According to an ML model of the study of a defect (r²SCAN, against HSE06's band edges, with one trapped carrier's self-interaction removed), Ni incorporated on the Zn sublattice in ZnGaAsS (space group R3m) (remark: further charges may be stable) has a defect's formation energy in mid-gap, under the growth that favours it of 0.57 eV.

According to ML-r²SCAN with HSE06 band edges, a Hf antisite on the Sr site in SrHf7O15 (space group P-1) (under the most favorable growth conditions for the defect) (remark: further charges may be stable) has a formation energy with Fermi level in mid gap of -1.76 eV.

According to ML-r²SCAN+rVV10 with HSE06 band edges, W incorporated on the In sublattice in Pb3In2Se6 (space group R3) (under the most favorable growth conditions for the defect) (remark: further charges may be stable) has a formation energy with Fermi level in mid gap of 1.66 eV.

At the ML-r²SCAN+rVV10 with HSE06 band edges level, a Li antisite on the As site in Li4Cu2AsP (space group Pmn21) (under the most favorable growth conditions for the defect) (remark: further charges may be stable) shows a formation energy with Fermi level in mid gap of 2.24 eV.

According to ML-r²SCAN with HSE06 band edges, a B antisite on the Si site in SiB2N3 (space group P-6) (under the most favorable growth conditions for the defect) (remark: further charges may be stable) has a formation energy with Fermi level in mid gap of 1.76 eV.

According to ML-r²SCAN with HSE06 band edges, Mg incorporated on the Ga sublattice in AgGaCr2O8 (space group P-3) (under the most favorable growth conditions for the defect) (remark: further charges may be stable) has a formation energy with Fermi level in mid gap of 0.62 eV.

According to ML-r²SCAN with HSE06 band edges, O vacancy in ZnAl2SnO6 (space group P1) (in the growth that favours it most) (remark: further charges may be stable) has a formation energy with Fermi level in mid gap of 1.15 eV.

According to ML-r²SCAN with HSE06 band edges, Ni incorporated on the Ge sublattice in Ge5Si11 (space group Cm) (under the most favorable growth conditions for the defect) (remark: further charges may be stable) has a formation energy with Fermi level in mid gap of 2.34 eV.

According to an ML model of the study of a defect (r²SCAN, against HSE06's band edges), a S interstitial in TaLaO4 (space group I41/amd) (remark: further charges may be stable) has a defect's formation energy in mid-gap, under the growth that favours it of 3.21 eV.

At the ML-r²SCAN+rVV10 with HSE06 band edges level, Li on Cd's site in Cd2TeSe (space group P-4m2) (in the growth that favours it most) (remark: further charges may be stable) shows a formation energy with Fermi level in mid gap of 0.40 eV.

At the ML model of the study of a defect (r²SCAN+rVV10, against HSE06's band edges) level, a H interstitial in GeSe2 (space group I-42d) (remark: further charges may be stable) shows a defect's formation energy in mid-gap, under the growth that favours it of 1.48 eV.

At the ML-r²SCAN with HSE06 band edges level, an As interstitial in Na3AsSe4 (space group I-43m) (under the most favorable growth conditions for the defect) (remark: further charges may be stable) shows a formation energy with Fermi level in mid gap of 1.49 eV.

At the ML-r²SCAN with HSE06 band edges level, interstitial Ag in PrGd3Mn4Ga4S12 (space group C2/m) (in the growth that favours it most) (remark: further charges may be stable) shows a formation energy with Fermi level in mid gap of 0.82 eV.

According to ML-r²SCAN+rVV10 with HSE06 band edges, Si incorporated on the Al sublattice in Al7GaSb5As3 (space group P-43m) (under the most favorable growth conditions for the defect) (remark: further charges may be stable) has a formation energy with Fermi level in mid gap of 0.70 eV.

At the ML model of the study of a defect (r²SCAN+rVV10, against HSE06's band edges) level, a Zn interstitial in P2Se2S (space group C2/m) (remark: further charges may be stable) shows a defect's formation energy in mid-gap, under the growth that favours it of 1.81 eV.

At the ML-r²SCAN+rVV10 with HSE06 band edges level, an As interstitial in half-Heusler LiMgAs (under the most favorable growth conditions for the defect) (remark: further charges may be stable) shows a formation energy with Fermi level in mid gap of 2.89 eV.